Formula; Space group; Case; Functional; Remark; Result
Sb3Te2S; P-3m1; (0001) surface; ML-r2SCAN; -; work function Φ 4.42 eV
PbAg2Se2; P-3m1, #164; Se vacancy; ML-r2SCAN+rVV10 with HSE06 band edges; further charges may be stable; trap level E_t − E_v (+/0) 0.54 eV
TiAlCaN3; Cc, #9; N-site C; an ML model of the study of a defect (r2SCAN, against HSE06's band edges, with one trapped carrier's self-interaction removed); further charges may be stable; defect formation energy (DFE) with E_F at the center of the band gap, under defect-favoring growth conditions 1.46 eV
Zr3ThO8; I-42m, #121; Th vacancy, in the growth that favours it most; ML-r2SCAN with HSE06 band edges; further charges may be stable; defect formation energy E^f for a mid-gap Fermi level 1.36 eV
LaPt2/GaN (0001) interface; -; -; ML-r2SCAN with HSE06 band edges; this method failed a lab check; Φ_Bn 1.08 eV
NdTlS2; R-3m, #166; S-site P, in the growth that favours it most; ML-r2SCAN+rVV10 with HSE06 band edges; further charges may be stable; defect formation energy E^f for a mid-gap Fermi level 0.76 eV
HgCd4Te5; I222; -; ML-HSE06; -; estimated E_gap 1.18 eV
CuRb4ICl2; P2/m, #10; -; ML-HSE06; -; estimated E_gap 2.94 eV